Machine-learning estimates, not calculations

[estimated HSE06] monoclinic HfO2, nearest-neighbor pair of interstitial C and a K_Hf substitution (remark: shallow levels aren't counted): (-2/-3) level measured from the valence band maximum = 3.8 eV
[ML-predicted HSE06] cubic Y2O3 (space group Ia-3), Nb on the Y sublattice and substitutional As on the O site on neighbouring sites (remark: shallow levels aren't counted): +2/+1 ionization level above the VBM = 2.03 eV
[surrogate HSE06] monoclinic ZrO2, zirconium vacancy next to an iron atom at an interstitial site (remark: shallow levels aren't counted): +2/+1 charge-state transition energy above the VBM = 1.15 eV
[surrogate HSE06] 2H-WS2, interstitial W atom in the first coordination shell of Se occupying one S site (remark: shallow levels aren't counted): transition level above valence band (0/-1) = 1.3 eV
[estimated HSE06] 2H-WSe2, extra, interstitial Cl atom beside Zn at a W site (remark: shallow levels aren't counted): (-1/-3) level measured from the valence band maximum = 1.08 eV
[surrogate HSE] silicon-I, substitutional Bi neighboring substitutional vanadium (remark: shallow levels aren't counted): donor level (1+/0) above Ev = 0.41 eV
[estimated HSE06] orthorhombic Si2N2O, nearest-neighbour pair of a vacancy on the N sublattice and the Ge_Si substitutional defect (remark: shallow levels aren't counted): 0/-1 ionization level above the VBM = 3.35 eV
[estimated HSE06] zinc-blende GaAs, 1NN complex of substitutional Te on the As site with substitutional Ti on the Ga site (remark: shallow levels aren't counted): ε(+2/+1) referenced to the valence band edge = 0.21 eV
[ML-HSE06] zinc-blende InP, B on In's site next to interstitial F (remark: shallow levels aren't counted): transition level above valence band (+1/0) = 0.48 eV
[ML-HSE06] wurtzite GaN, Mg_Ga substitutional defect paired with a vacancy on the Ga sublattice at nearest-neighbour distance (remark: shallow levels aren't counted): -3/-4 ionization level above the VBM = 2.92 eV
[ML-predicted HSE06] wurtzite AlN (space group P63mc), Hf atom occupying an Al site beside Fe at an Al site (remark: shallow levels aren't counted): 0/-1 ionization level above the VBM = 5.11 eV
[ML-estimated HSE06] α-quartz GeO2, P substituting for Ge immediately neighbouring the Mg_Ge substitutional defect (remark: shallow levels aren't counted): +1/0 charge-state transition energy above the VBM = 1.91 eV
[surrogate HSE06] β-Ga2O3, complex of C replacing an O atom and a Se_O substitution (remark: shallow levels aren't counted): transition level above valence band (0/-2) = 4.1 eV
[ML-predicted HSE06] 4H-SiC, silver on the carbon site paired with interstitial lithium (remark: shallow levels aren't counted): thermodynamic -1/-2 level above the valence band = 2.14 eV
[surrogate HSE06] corundum (Al2O3), O on Al's site next to interstitial Fe (remark: shallow levels aren't counted): transition level above valence band (-2/-3) = 5.93 eV
[ML-predicted HSE06] zinc-blende GaP, O interstitial beside Cl at a P site (remark: shallow levels aren't counted): +1/0 thermodynamic level (from VBM) = 1.46 eV
[ML-predicted HSE06] HfZrO4 (space group Pc), nearest-neighbour configuration of a single Cr interstitial and Si occupying one Zr site, an ordered alloy (remark: shallow levels aren't counted): +3/+2 charge-state transition energy above the VBM = 2.28 eV
[ML-estimated HSE06] rhombohedral LaAlO3, Ti on the La sublattice and Ag on the La sublattice side by side (remark: shallow levels aren't counted): thermodynamic charge transition level (-1/-2) from the valence band = 3.52 eV
[estimated HSE06] germanium, nearest-neighbour pair of an interstitial Li atom and As occupying one Ge site (remark: shallow levels aren't counted): transition level above valence band (+2/0) = 0.56 eV
[estimated HSE06] bulk 2H-MoS2, nearest-neighbour configuration of the H interstitial and the Be_Mo substitutional defect (remark: shallow levels aren't counted): ε(-1/-2) above the valence band maximum = 0.94 eV
[ML-predicted HSE06] hexagonal La2O3 (space group P-3m1), Si occupying one O site with Ga occupying one La site as its nearest neighbour (remark: shallow levels aren't counted): position of the +6/+4 level above the VBM = 2.08 eV
[ML-predicted HSE06] InGaZnO4 (space group P2/m), empty In lattice site next to Mn on the Ga sublattice, an ordered alloy (remark: shallow levels aren't counted): 0/-1 ionization level above the VBM = 1.13 eV
[ML-estimated HSE06] α-quartz SiO2 (space group P3221), P-on-Si substitution with Nb occupying one Si site as its nearest neighbour (remark: shallow levels aren't counted): ε(+2/+1) referenced to the valence band edge = 3.37 eV
[estimated HSE06] rock-salt MgO, Ti_Mg-Ti_Mg complex (remark: shallow levels aren't counted): +3/+2 ionization level above the VBM = 2.56 eV
[ML-HSE06] zinc-blende ZnTe, hafnium substituting for zinc next to selenium at a tellurium site (remark: shallow levels aren't counted): position of the +2/0 level above the VBM = 1.35 eV
[ML-HSE06] rutile SnO2, Ca on Sn's site next to W on Sn's site (remark: shallow levels aren't counted): transition level above valence band (+2/+1) = 0.07 eV
[ML-HSE06] HfSiO4 (space group I41/amd), Ga on the Hf sublattice immediately neighbouring one H atom in an interstitial position (remark: shallow levels aren't counted): +1/0 ionization level above the VBM = 0.18 eV
[ML-estimated HSE06] cubic Sc2O3 (space group Ia-3), C_O-Fe_Sc pair (remark: shallow levels aren't counted): transition level above valence band (-2/-3) = 4.29 eV
[ML-predicted HSE06] zinc-blende CdTe, La on Cd's site next to P on Cd's site (remark: shallow levels aren't counted): +2/0 ionization level above the VBM = 1.01 eV